Learned estimates of DFT results (not simulated directly).

When crystalline PtTa/amorphous HfSiO4, interfacial oxygen 2 nm⁻² is calculated with ML-r²SCAN (remark: a learned potential made the glass), the unrelaxed work of adhesion is 2.0 J/m². We ran ML-r²SCAN on BaYMg6 (No. 187) and found that its elastic shear modulus is 14 GPa. We ran ML-r²SCAN+rVV10 with HSE06 band edges on the As_Ge defect in GeS2 (No. 142) (in the growth that favours it most) (remark: further charges may be stable) and found that its defect formation energy at mid-gap is 1.1 eV. When K3LaGe2O7 (No. 193) is calculated with ML-HSE, the predicted bandgap is 5.0 eV. When AcTh4MnTeSe8 (P4/mmm) is calculated with ML-r²SCAN, the ΔE_f is -1.8 eV/atom. When RbNa2Pu3Se3S3 (No. 70) is calculated with ML-r²SCAN (remark: without LO-TO splitting), the highest optical phonon frequency at Γ is 262 cm-1. We ran ML-r²SCAN on a Sr3GeO(001) slab (No. 62) and found that its VBM depth below vacuum is 1.8 eV. When I4/m Ba2CaWO6(112) on P-1 Nb2Se9(010) is calculated with ML-r²SCAN+rVV10 with HSE06 band edges, the valence band offset ΔE_v (positive if lower in Nb2Se9) is -2.4 eV. When crystalline HfNb/amorphous Al2O3, interfacial oxygen 2 nm⁻² is calculated with ML-r²SCAN (remark: a learned potential made the glass; this method failed a lab check), the effective workfunction Φ_eff is 3.7 eV. When cubic K2Se (111) grown on hexagonal ZnO (11-20) is calculated with ML-r²SCAN+rVV10 (remark: this method failed a lab check), the separation work is 0.7 J/m². We ran ML-r²SCAN+rVV10 with HSE06 band edges on the Sb_Te defect in Cs2Mg24Te25 (No. 119) (in the growth that favours it most) (remark: further charges may be stable) and found that its defect formation energy at mid-gap is 0.7 eV. We ran ML-r²SCAN on Nb2O5 (No. 12) and found that its directionally averaged lattice thermal conductivity κ_l at 300 K for a monoisotopic composition (Peierls–Boltzmann equation, r2SCAN) is 9 W/m·K. We ran an ML model of a dielectric-dependent hybrid + spin-orbit coupling on the junction between SrHf0.5Ti0.5O3 and KNbO3, (001) orientation, at the in-plane lattice constant of Sr0.5Pb0.5SnO3 (remark: this method failed a lab check) and found that its conduction band offset ΔE_c (positive if lower in SrHf0.5Ti0.5O3) is -1.5 eV. We ran ML-r²SCAN on Y6IrS5 (No. 4) and found that its resistivity ρ at 300 K is 134 μΩ cm. We ran ML-HSE06 + spin-orbit coupling on the junction between InAlP (18.75% In) and SiGe (21.875% Ge), (001) orientation, at the in-plane lattice constant of Ge (remark: this method failed a lab check) and found that its valence band offset ΔE_v (positive if lower in Si0.78125Ge0.21875) is -0.8 eV. When a Pt (001)/berlinite-type AlPO4 (10−12) stack is calculated with ML-r²SCAN+rVV10 with HSE06 band edges, the n-type Schottky barrier is 3.7 eV. We ran ML-r²SCAN+rVV10 and HSE06 on YBiO2Br2 (No. 99) and found that its total (electronic + ionic) dielectric constant is 23. When Ca3Mg2Sc6Ir6O24 (No. 86) is calculated with ML-GGA-PBEsol, the B_0 is 187 GPa. We ran ML-HSE on an In2C2O7(010) slab (No. 12) (from the bulk band edges) and found that its VBM depth below vacuum is 8.1 eV. When the v_Mg⁰ defect in CaMgAlTlS4 (No. 82) (Mg-rich) is calculated with ML-r²SCAN+rVV10, the ΔE_f is 5.2 eV. When BaHAt (No. 129) is calculated with ML-r²SCAN, the optical permittivity ε_opt is 4.5. When the (102) surface of CoNiSi (Pnma) is calculated with ML-r²SCAN, the *CH3 adsorption energy ΔE from r2SCAN is 0.3 eV. When Zr5Pd3 (No. 193) is calculated with ML-r²SCAN, quasi-harmonic to first order, the mean linear thermal expansion coefficient at 300 K from r2SCAN is 9 ppm/°C. We ran ML-r²SCAN on ScZrGe (P4/nmm) and found that its average linear thermal expansion coefficient at 300 K is 9 ppm/°C. We ran ML-r²SCAN on InNb/amorphous HfO2 (remark: a learned potential made the glass; this method failed a lab check) and found that its effective workfunction Φ_eff is 4.0 eV. When Ba3Cu2PdO9 (P-3m1) is calculated with ML-r²SCAN+U, the intraband plasma frequency is 1.8 eV. We ran ML-HSE on the Cl_Se defect in ZrSi2GeSe7 (No. 182) (remark: further charges may be stable) and found that its (−/0) thermodynamic transition level above the valence band edge is 1.5 eV. When a CuZn (110)/Mn5Si3-type Ti5Si3 (10−10) stack is calculated with ML-r²SCAN+rVV10 (remark: this method failed a lab check), the ideal work of separation (W_sep) is 3.1 J/m². When rhombohedral CdCN2 (01-12) grown on cubic Sc4C3 (100) is calculated with ML-r²SCAN+rVV10 with HSE06 band edges, the valence band offset ΔE_v (positive if lower in Sc4C3) is -2.2 eV. We ran ML-r²SCAN on CaYNiOsO6 (No. 7) and found that its elastic shear modulus is 76 GPa. When Li3BaHoO4 (No. 11) is calculated with ML-r²SCAN, the B_0 is 96 GPa. We ran ML-r²SCAN on TiFeRhAl (No. 216) (at 300 K) and found that its lattice thermal conductivity κ_l in the absence of isotopic disorder is 42 W/m·K.